Estimates, from a fitted model

# ML-estimated band gap [electronvolts]; ML-estimated bulk modulus [GPa]; ML-estimated static dielectric constant
AgGeLaSe₄ (space group No. 14): 1.91 40.2 14.1
In₀.₆Ga₀.₄As₀.₃P₀.₇: 1.57 72 12.7
Ag₅As₀.₀₄Sb₀.₉₆S₄ (space group No. 36): 1.59 37.6 17.8
EuHgS₂Se₂Sn: 1.92 36.3 14.5
BaZr₀.₀₁Ti₀.₉₉O₃: 3.23 122 284
MgGe0.25Si0.75As2: 1.72 66 11.4
Si0.4Ge0.6I4: 2.18 9.8 5.9
KSc0.99La0.01S2: 3.21 53 12.5
Hg₀.₁Cd₀.₉Cr₂S₄: 1.57 97 10.9
La₈Nb₇O₂₂ (space group No. 37): 0.91 162 21.8
La₄O₈Si: 5.50 125 17.6
Na0.42K0.58AsSe2: 1.89 17.6 12.9
MoO₇Sn₃: 2.42 46.9 23.4
S₄Se₄Tb₄Ti: 0.49 71 25.1
Si0.01B0.99Sb: 1.44 109 11.5
As₂GaRb₃: 1.10 18.3 10.1
Cd₀.₉₄Zn₀.₀₆H₂C₂SIN₃ (space group No. 60): 3.63 14.4 6.4
Mn₁.₆Co₀.₄GeO₄: 3.38 130 10.3
Ge₀.₁₃Pb₀.₈₇Se: 0.24 49.3 224
InPbS₃: 1.36 44.0 38.2
Cu₂O₆TiV: 2.01 87 14.2
Lu₂S₁.₂O₁.₈: 4.45 130 13.5
CsSn0.8Ge0.2Br3: 1.88 16.7 24.5
Sr2O3: 4.17 87 12.1